Properties predicted by machine learning for real and hypothetical materials.

Q: What does ML-r2SCAN give for a Fe4RuAl2(0001) slab (R-3m, no. 166)?
A: The work function is 4.28 eV.